Estimates for ideal, clean interfaces

CaSe(100) (Fm3̄m) on top of Al₄C₃(0001) (R3̄m) | ML-estimated r2SCAN+rVV10 | work of separation (WoS): 0.52 J m-2
ThRh₃(110) (Pm3̄m) on top of Hf₅Ge₃(101̄0) (P6₃/mcm) | ML-estimated r2SCAN+rVV10 | work of separation (WoS): 5.46 J m-2
MgB₂(101̄1) (P6/mmm) on top of CsS(010) (Immm) | ML-estimated r2SCAN+rVV10 (remark: this method failed a lab check: work of separation) | work of separation (WoS): 0.89 J m-2
Fe(110) (Im3̄m) on top of Pd₃Sn(111) (Pm3̄m) | ML-estimated r2SCAN+rVV10 | work of separation (WoS): 3.66 J m-2
BaPd(010) (Cmcm) on top of TiSi₂(010) (Cmcm) | ML-estimated r2SCAN+rVV10 | work of separation (WoS): 1.51 J m-2
Pa-3 FeS2(100) on P63mc GaN(11-20) | ML-estimated r2SCAN+rVV10 | work of separation (WoS): 2.37 J m-2
TiAl(110) (P4/mmm) on top of Al₂O₃(100) (C2/m) | ML-estimated r2SCAN+rVV10 (remark: this method failed a lab check: work of separation) | work of separation (WoS): 0.99 J m-2
SrAg₅(101̄0) (P6/mmm) on top of Bi₂Te₂Se(0001) (R3̄m) | ML-estimated r2SCAN+rVV10 (remark: this method failed a lab check: work of separation) | work of separation (WoS): 0.96 J m-2
Si₂N₂O(100) (Cmc2₁) on top of YAlO₃(001) (Pnma) | ML-estimated r2SCAN+rVV10 | work of separation (WoS): 3.65 J m-2
Co₂FeAl(100) (Fm3̄m) on top of SrMg₂Sb₂(0001) (P3̄m1) | ML-estimated r2SCAN+rVV10 (remark: this method failed a lab check: work of separation) | work of separation (WoS): 2.1 J m-2
SrGa₄(112) (I4/mmm) on top of Pt(100) (Fm3̄m) | ML-estimated r2SCAN+rVV10 | work of separation (WoS): 3.88 J m-2
Pm-3m LuMg(100) on Pm-3m BaZrO3(100) | ML-estimated r2SCAN+rVV10 (remark: this method failed a lab check: work of separation) | work of separation (WoS): 2.03 J m-2